Surrogate-model predictions

SrMg(100)/TaIr3(100) interface; ML-estimated r2SCAN+rVV10; work of separation W_sep 3.56 J m⁻²
Ti3B4(001)/V6Si5(011) interface; ML-estimated r2SCAN+rVV10; work of separation W_sep 3.61 J m⁻²
La(001) on β-NaFeO2-type MgSiN2(100); ML-estimated r2SCAN+rVV10 (remark: this method failed its lab check); work of separation W_sep 2.04 J m⁻²
I4/m Ti5Se4(110) on P4/mbm Mo3B2(100); ML-estimated r2SCAN+rVV10; work of separation W_sep 2.25 J m⁻²
ErMg(110)/HfW2(111) interface; ML-estimated r2SCAN+rVV10; work of separation W_sep 3.66 J m⁻²
AuZn(111)/MnGa(001) interface; ML-estimated r2SCAN+rVV10; work of separation W_sep 2.99 J m⁻²
SrHfO3(010)/Rb2Te(110) interface; ML-estimated r2SCAN+rVV10; work of separation W_sep 0.5 J m⁻²
V3S(110)/Fe(100) interface; ML-estimated r2SCAN+rVV10; work of separation W_sep 3.61 J m⁻²
YSb(100)/V8N(110) interface; ML-estimated r2SCAN+rVV10; work of separation W_sep 2.6 J m⁻²
Al(111)/SiO2(101) (P4_12_12) interface; ML-estimated r2SCAN+rVV10 (remark: this method failed a lab check: work of separation); work of separation W_sep 2.01 J m⁻²
P-6m2 MoP(10-10) on Fm-3m NdTe(100); ML-estimated r2SCAN+rVV10; work of separation W_sep 1.94 J m⁻²